Estimated by a model fitted to DFT

| Compound | Space group | System | Method | Remark | Result |
|---|---|---|---|---|---|
| zinc-blende BAs | - | Ga_As-Sb_B pair | ML-estimated HSE06 | shallow levels aren't counted | thermodynamic +1/0 level above the valence band 0.25 eV |
| bixbyite Y2O3 | - | interstitial O atom and the Nb-on-Y substitution on neighbouring sites | surrogate HSE06 | shallow levels aren't counted | thermodynamic -1/-2 level above the valence band 4.82 eV |
| wurtzite GaN | P63mc | Cd on Ga's site next to Se on N's site | ML-HSE06 | - | binding energy with the Fermi level at the conduction band's bottom 0.56 eV |
| MgO | Fm-3m | P migration by the interstitial mechanism, rock-salt, charge +5 | ML-HSE06 | - | rate-limiting migration barrier 3.27 eV |
| zinc-blende GaAs | - | strontium on the gallium site beside chlorine in place of one arsenic atom | surrogate HSE06 | shallow levels aren't counted | depth of the +1/-1 level below the CBM 0.11 eV |
| NiSi2 | Fm-3m | Pd_Si with a neighbouring V_Si, fluorite-type | ML-estimated r2SCAN | - | activation energy for migration 1.69 eV |
| ZnSe | F-43m | Mn in interstitial configuration carrying total charge +3, zinc-blende | ML-predicted r2SCAN | - | migration barrier 0.9 eV |
| tetragonal ZrO2 | - | +2 state of interstitial Pt | surrogate HSE06 | - | migration barrier 1.99 eV |
| hexagonal La2O3 | - | Cd substituting for La adjacent to vanadium at an interstitial site | surrogate HSE06 | - | binding energy (positive if they attract) (Cd_La(-1) + vanadium_i(0) → Cd_La–vanadium_i(-1)) 0.74 eV |
| HfZrO4 | Pc | +2 state of Ca interstitial, ordered ferroelectric | surrogate r2SCAN | - | migration barrier 2.11 eV |
| 4H-SiC | P63mc | vanadium (V, which isn't a vacancy) on Si's site next to interstitial Mn | ML-DFT-HSE06 | - | E_bind (positive if bound) for vanadium_Si⁰ + Mnᵢ⁺ ⇌ (vanadium_Si-Mnᵢ)⁺ 1.36 eV |
| germanium | - | O on the Ge sublattice and a single Cl atom replacing Ge on neighbouring sites | ML-estimated HSE06 | shallow levels aren't counted | +1/0 charge-state transition energy above the VBM 0.64 eV |
| HfSiO4 | I41/amd | Al on Si's site next to Sr on Hf's site | ML-estimated HSE06 | - | binding energy when E_F lies at mid-gap -0.84 eV |
| monoclinic HfO2 | P21/c | extra Be atom between lattice sites paired with Re at a site normally held by Hf at nearest-neighbour distance | estimated HSE06 | - | binding energy (positive if they attract) (Re_Hf(+1) + Be_i(+2) → Re_Hf–Be_i(+3)) -0.24 eV |
| zincite (ZnO) | - | Hf on the Zn sublattice adjacent to the Fe_Zn substitutional defect | ML-HSE06 | - | binding energy (Fermi level at mid-gap) -0.33 eV |
| rutile SnO2 | P42/mnm | Si on Sn's site next to interstitial Ni | ML-predicted HSE06 | - | binding energy for E_F pinned at mid-gap 0.84 eV |